Estimated by a model fitted to DFT

estimated r2SCAN+rVV10 run on LaRh2(110) [Fd-3m]/Nb3Te(110) [Pm-3n] interface finished: separation work = 5.26 J/m^2
estimated r2SCAN+rVV10 run on HfO2(110) [Fm-3m]/V2MoO8(010) [Cmm2] interface finished: separation work = 1.8 J/m^2
estimated r2SCAN+rVV10 run on thortveitite-type Y2Si2O7(110) covered by Ta(110) (remark: this method failed a lab check: a work of adhesion's change between two substrates) finished: ideal work of separation (W_sep) = 1.64 J/m^2
estimated r2SCAN+rVV10 run on NiSb(10-10) [P63/mmc]/NbN(10-11) [P-6m2] interface finished: separation work = 2.43 J/m^2
estimated r2SCAN+rVV10 run on Fm-3m InTe(110) on R-3m RbLaO2(10-14) (remark: this method failed a lab check: work of separation) finished: separation work = 0.5 J/m^2
estimated r2SCAN+rVV10 run on Ir3Si(001) [I4/mcm]/SnO(001) [P4/nmm] interface (remark: this method failed a lab check: work of separation) finished: separation work = 2.47 J/m^2
estimated r2SCAN+rVV10 run on P-6m2 WN(10-10) on Fm-3m ErSb(100) finished: separation work = 1.19 J/m^2
estimated r2SCAN+rVV10 run on Cu(100) [Fm-3m]/AgTcO4(101) [I41/a] interface (remark: this method failed a lab check: work of separation) finished: separation work = 1.4 J/m^2